Learned estimates of DFT results for known or invented materials (not simulated directly):

orthorhombic Pt2TaGe (Amm2) was studied in ML-r2SCAN, where its estimated band gap equals 0.0 eV. Within ML-r2SCAN+U, monoclinic GaPO4 (C2/m) is found to have an estimated band gap of 4.8 eV. tetragonal Rh6Ta6Si (I-4m2) was studied in ML-r2SCAN, where its estimated band gap equals 0.0 eV. Hf6TaNb2Mo3 (P42/mnm) was studied in ML-PBEsol, where its estimated band gap equals 0.0 eV.